A fitted model's guesses (not first-principles results).

With ML-DFT (r2SCAN), we obtain for AuAsO3 (C2/m) a phonon contribution to the Helmholtz free energy (T = 200 K) of 58.8 meV per atom.
Calculations on ordered Sc0.5Ga0.5N (Pmc2_1) with ML-DFT (r2SCAN) yield a phonon contribution to the Helmholtz free energy (T = 200 K) of 65.0 meV per atom.
With ML-r2SCAN+rVV10, we obtain for MgCd2Hg3Te6 (C2/c) a phonon contribution to the Helmholtz free energy (T = 200 K) of -30.7 meV per atom.
With ML-DFT (r2SCAN), we obtain for CsVO2 (C2) a phonon contribution to the Helmholtz free energy (T = 200 K) of 32.5 meV per atom.
With ML-DFT (r2SCAN), we obtain for Cs2MoO4 (cesium orthomolybdate) (Pnma) a phonon contribution to the Helmholtz free energy (T = 200 K) of 20.0 meV per atom.
With ML-r2SCAN+U, we obtain for NaMnBO3 (P-6) a phonon contribution to the Helmholtz free energy (T = 200 K) of 72.0 meV per atom.
Calculations on RbNd2AgSe4 (Cmcm) with ML-DFT (r2SCAN) yield a phonon contribution to the Helmholtz free energy (T = 200 K) of -15.4 meV per atom.
Calculations on HgTePSeS (P-1) with ML-r2SCAN+rVV10 yield a phonon contribution to the Helmholtz free energy (T = 200 K) of -3.2 meV per atom.
Calculations on Ba3AlRu2O9 (P6_3/mmc) with ML-DFT (r2SCAN) yield a phonon contribution to the Helmholtz free energy (T = 200 K) of 47.7 meV per atom.
With ML-r2SCAN+rVV10, we obtain for Ca(H2SO4)2(HSO4)2 (P-1) a phonon contribution to the Helmholtz free energy (T = 200 K) of 132.6 meV per atom.
Calculations on Cr3Zn3N (Fd-3m) with ML-DFT (r2SCAN) yield a phonon contribution to the Helmholtz free energy (T = 200 K) of 28.3 meV per atom.
With ML-DFT (r2SCAN), we obtain for Ba5SnBi4O17 (P312) a phonon contribution to the Helmholtz free energy (T = 200 K) of 34.3 meV per atom.
Calculations on Ca2P2Se6 (C2/m) with ML-r2SCAN+rVV10 yield a phonon contribution to the Helmholtz free energy (T = 200 K) of 9.2 meV per atom.
With ML-r2SCAN+rVV10, we obtain for HgCuTe2 (R3m) a phonon contribution to the Helmholtz free energy (T = 200 K) of -26.2 meV per atom.
Calculations on LiTa2O5 (Cmcm) with ML-DFT (r2SCAN) yield a phonon contribution to the Helmholtz free energy (T = 200 K) of 55.8 meV per atom.
With ML-DFT (r2SCAN), we obtain for YLuV2O8 (I-4m2) a phonon contribution to the Helmholtz free energy (T = 200 K) of 61.0 meV per atom.
Calculations on MgZnTe2 (Pmn21) with ML-r2SCAN+rVV10 yield a phonon contribution to the Helmholtz free energy (T = 200 K) of -5.8 meV per atom.
Calculations on RbDy2AuS4 (Cmcm) with ML-DFT (r2SCAN) yield a phonon contribution to the Helmholtz free energy (T = 200 K) of 0.4 meV per atom.
With ML-DFT (r2SCAN), we obtain for NdAlO3 (neodymium aluminum oxide) (Pnma) a phonon contribution to the Helmholtz free energy (T = 200 K) of 63.5 meV per atom.
With ML-DFT (r2SCAN), we obtain for Tl2SiO4Te (Pbcm) a phonon contribution to the Helmholtz free energy (T = 200 K) of 33.6 meV per atom.
Calculations on N8H4K2O4 (P2_1/c) with ML-r2SCAN+rVV10 yield a phonon contribution to the Helmholtz free energy (T = 200 K) of 140.4 meV per atom.
Calculations on KPd4Se2F4 (P-42m) with ML-DFT (r2SCAN) yield a phonon contribution to the Helmholtz free energy (T = 200 K) of 13.6 meV per atom.
Calculations on Na2PuO3 (C2/c) with ML-r2SCAN+U yield a phonon contribution to the Helmholtz free energy (T = 200 K) of 36.0 meV per atom.
Calculations on Ge3TeSb2 (P3m1) with ML-r2SCAN+rVV10 yield a phonon contribution to the Helmholtz free energy (T = 200 K) of -10.2 meV per atom.